| compound | space group | theory | bulk modulus [GPa] |
|---|---|---|---|
| KMgP3O9 | P-1 | ML-DFT-r2SCAN | 46 |
| Fe2WO4 | I-42m | ML-r2SCAN+U | 139 |
| Y2NiPdGe2 | P-6m2 | ML-DFT-r2SCAN | 104 |
| Li5ScS4 | C2/m | ML-DFT-r2SCAN | 50 |